Machine-learning estimates, not calculations

SiC (P63mc), Fe interstitial in the +1 charge state, 4H by surrogate HSE06 -> activation energy for migration 2.39 eV
polar orthorhombic HfO2 (Pca21), calcium substituting for hafnium next to yttrium in place of one hafnium atom by surrogate HSE06 (remark: shallow levels aren't counted) -> position of the 0/-1 level above the VBM 0.89 eV
α-Al2O3, H atom at an interstitial site beside Sn on the Al site by estimated HSE06 -> reaction energy gain for Sn_Al(0) + H_i(-1) → Sn_Al–H_i(-1) 1.2 eV